Learned estimates of DFT results for possibly hypothetical materials (not calculations)

We ran ML-r²SCAN on TmBi₂O₄Br (P4/mmm) and found that its isotopically pure average lattice thermal conductivity at 300 K (r2SCAN, BTE) is 6.6 W/m·K. We ran an ML model of the study of adsorption in HSE06+D4 (starting from r²SCAN+rVV10's structures) on a (111̄) slab of YAg₂ScS₄ (P2/m) and found that its E_ads of CO (HSE06+D4) is -0.62 eV. We ran ML-r²SCAN on Al₄Ga₂Ir₃Pd₄Br₂ (P2) and found that its predicted E_g is 0.00 eV. We ran ML-r²SCAN on Mg₃Al₃Zn₆Ru₅₄Rh₈ (C2/m) and found that its ħω_p is 2.99 eV. We ran ML-r²SCAN+rVV10 on As₈H₅NiS₃Se₂ (C2) and found that its m_h* is 2.97 m₀. We ran ML-r²SCAN on Yb₄Sn₂Bi₂CO (Fm3̄m) and found that its ħω_p is 1.78 eV. We ran ML-r²SCAN on a (201̄) slab of K₄RuS₄ (C2/m) and found that its H adsorption energy (r2SCAN) is -0.12 eV. We ran ML-r²SCAN+rVV10 on monolayer ZrSe3 on VTe2 and found that its unrelaxed work of separation W_sep is 0.30 J m⁻². We ran ML-r²SCAN+rVV10 on Cs₁₆BaBe₇Bi₁₆ (P3̄m1) and found that its bulk modulus B_0 is 14.2 GPa. We ran ML-r²SCAN on a dilute Rh solute in Ru (P63/mmc) and found that its heat of solution ΔH_sol from the pure element is 0.04 eV. When a (001) slab of HfPd₄C₅ (I4/mmm) is calculated with ML-r²SCAN, the surface formation energy is 1.03 J m⁻². When InGaAlAs3 (Imm2) is calculated with ML-r²SCAN+rVV10, the formation energy is -0.46 eV atom⁻¹. We ran an ML model of the study of adsorption in HSE06 (starting from r²SCAN's structures) on a (101) slab of Ba₂Hf₂TiNiO₉ (Pnma) and found that its energy of adsorption of OH from the Heyd–Scuseria–Ernzerhof (HSE06) functional is 0.48 eV. When the Fe(110)/1L PtS₂ junction is calculated with ML-r²SCAN+rVV10, the unrelaxed work of separation W_sep is 2.03 J m⁻². When a Li substitutional on Zn in KZnP₃O₉ (P6̄c2) is calculated with ML-HSE (remark: further charges may be stable), the acceptor ionization energy (0/-) is 0.64 eV. We ran ML-r²SCAN+rVV10 on CuSb3Pd15Rh2 (P4/mmm) and found that its bulk modulus B_0 is 185 GPa. When La₂WTe₆O₁₈ (P3c1) is calculated with ML-HSE, the optical dielectric constant is 4.21. When Fr₃K(TeO₃)₂ (P3̄m1) is calculated with ML-r²SCAN, the average linear thermal expansivity at T = 300 K is 23.8 ppm/°C. When a C substitutional on S in Zn₅Fe₅GaGeS₁₆ (P1) is calculated with ML-r²SCAN with HSE06 band edges (remark: further charges may be stable), the acceptor ionization energy (0/-) is 1.13 eV. When CrHfSbO₆ (Pnc2) is calculated with ML-HSE, the optical dielectric constant is 4.31. When Ba₁₀Ac₂Fe₃Os₅O₃₀ (P1̄) is calculated with ML-r²SCAN+U, the electron band mass is 4.6 m₀. When the cubic PbTe(100)/orthorhombic Cu₂CdGeS₄(110) interface is calculated with ML-r²SCAN+rVV10 (remark: this method failed a lab check), the work of separation is 0.40 J m⁻². We ran ML-r²SCAN+rVV10 on AuGe₂ (Fddd) and found that its predicted E_g is 0.00 eV. When BaCa₂As₂ (P3̄m1) is calculated with ML-r²SCAN and r²SCAN+rVV10, the static dielectric constant ε_0 is 13.3.